Compound  Space group  Functional  Result
TaFe2Ru  I422  ML-DFT (r2SCAN)  ħω_p 2.94 eV
Mg2CoZn  P63/mmc  ML-DFT (r2SCAN)  ħω_p 3.17 eV
Ba6Sr2Ag  P-6m2  ML-DFT (r2SCAN)  ħω_p 1.30 eV
V2NiTi  P4/mmm  ML-DFT (r2SCAN)  ħω_p 3.63 eV
Na2Y2Hg3Ru10Rh14  R-3m  ML-r2SCAN+rVV10  ħω_p 3.58 eV
YTa2Ga4  I4/mmm  ML-DFT (r2SCAN)  ħω_p 3.78 eV
Sr15Ti5Tc10O39  P63/mmc  ML-DFT (r2SCAN)  ħω_p 0.94 eV
CaTiPt2  P4/mmm  ML-DFT (r2SCAN)  ħω_p 4.41 eV
La4Cr4Te3CO2  Cm  ML-DFT (r2SCAN)  ħω_p 1.17 eV
Al8AuIn5  C2/m  ML-DFT (r2SCAN)  ħω_p 6.57 eV
Mg2Ni3Rh  R-3m  ML-DFT (r2SCAN)  ħω_p 4.30 eV
Sc3Ag4Ga2  C2/m  ML-DFT (r2SCAN)  ħω_p 3.90 eV
Y10Th4AsIr12Ru  P-3m1  ML-DFT (r2SCAN)  ħω_p 3.26 eV
PtAg3Au4  Immm  ML-DFT (r2SCAN)  ħω_p 6.67 eV
Zn3Cu7Te8S2  Cm  ML-DFT (r2SCAN)  ħω_p 2.79 eV
Sc12Re5In  Immm  ML-DFT (r2SCAN)  ħω_p 1.76 eV
Cu3Ge3As4P2  Cm  ML-DFT (r2SCAN)  ħω_p 3.24 eV
SmSc2Al4Pd2  C222  ML-DFT (r2SCAN)  ħω_p 3.10 eV
Sr3PtGa3  C2/m  ML-DFT (r2SCAN)  ħω_p 2.80 eV
Mn5Ga15Fe24Ni36  P4/mnc  ML-DFT (r2SCAN)  ħω_p 4.53 eV
La3AlGe3  Imm2  ML-r2SCAN, from the Fermi surface  direction-averaged plasma frequency 2.50 eV
YCo3SiB  P6/mmm  ML-DFT (r2SCAN)  ħω_p 3.46 eV
In2Te  I41/amd  ML-r2SCAN+rVV10  ħω_p 3.59 eV
Ba3In2GeSi  Imm2  ML-DFT (r2SCAN)  ħω_p 2.05 eV